ML estimates for possibly hypothetical materials (not first-principles results).

Compound & Space group & Method & CBM effective mass [mₑ] \\
\hline
HfBi$_{12}$S$_{20}$ & I23 & ML-HSE06 with spin-orbit coupling where it matters, over all directions & 0.52 \\
Rb$_5$DyO$_4$ & Pbca & ML-r2SCAN & 0.49 \\
ZnMgSi$_2$N$_4$ & I$\bar{4}$ & ML-r2SCAN & 0.39 \\
Pt2GaSe5F & Pmm2 & ML-r2SCAN+rVV10 & 0.38 \\
K$_4$Ga$_2$O$_5$ & P2$_1$/c & ML-r2SCAN+U & 0.42 \\
In$_2$CBr$_2$ & P$\bar{3}$m1 & ML-r2SCAN+rVV10 & 0.206 \\
LaPr$_2$BiO$_4$I$_4$ & P4mm & ML-r2SCAN & 0.52 \\
Cs2Ti5Tl3F25 & Immm & ML-r2SCAN+U & 13.7 \\
C$_{14}$H$_8$P$_2$ & P2$_1$/c & ML-r2SCAN+rVV10 & 3.1 \\
Gd$_5$Tc$_2$O$_{12}$ & C2/m & ML-r2SCAN & 9.8 \\
Bi$_2$MgSe$_4$ & R$\bar{3}$m & ML-r2SCAN+rVV10 & 0.231 \\
CaY4S7 & Cm & ML-r2SCAN & 0.60 \\
Tl$_2$OsF$_4$Cl$_2$ & C2/m & ML-r2SCAN+rVV10 & 21.5 \\
KIn$_3$Cl$_8$ & C2/m & ML-r2SCAN+rVV10 & 1.37 \\
Ba$_5$V$_5$O$_{14}$ & Amm2 & ML-r2SCAN+U & 5.9 \\
HfGe3O8 & P-3m1 & ML-r2SCAN & 0.38 \\
V$_6$O$_5$F$_{19}$ & P1 & ML-r2SCAN+U & 17.4 \\
C$_{22}$H$_{16}$Br$_2$P$_6$O$_4$ & P$\bar{1}$ & ML-r2SCAN+rVV10 & 5.3 \\
KOH·H2O & Pbca & ML-r2SCAN+rVV10 & 0.49 \\
Sm$_2$SiO$_4$Te & Pbcm & ML-r2SCAN & 1.51 \\
Na$_3$InF$_6$ & R$\bar{3}$ & ML-r2SCAN & 0.64 \\
ScTlGaCl$_8$ & C2 & ML-r2SCAN+rVV10 & 5.6 \\
Zn$_3$Sc$_2$N$_4$ & R$\bar{3}$m & ML-r2SCAN & 0.57 \\
K$_4$U$_3$O$_{10}$ & Pmc2$_1$ & ML-r2SCAN+U & 10.9 \\
Cd$_2$Pd(OH)$_8$ & P2$_1$/c & ML-r2SCAN & 2.65 \\
Zn$_4$MnSeS$_4$ & Cm & ML-r2SCAN & 0.254 \\
Li2Pb5Cl12 & C2/m & ML-r2SCAN+rVV10 & 0.96 \\
Li2CdF4 & Pbam & ML-r2SCAN & 0.62 \\
SrCaYRuO$_6$ & Pc & ML-r2SCAN & 3.3 \\
BaCa$_2$O$_3$ & P$\bar{3}$m1 & ML-r2SCAN & 0.59 \\
Sr$_5$ZrO$_4$(BO$_3$)$_2$ & Pmc2$_1$ & ML-r2SCAN+U & 0.68 \\
BaZnTeO5 & C2/c & ML-r2SCAN & 0.39 \\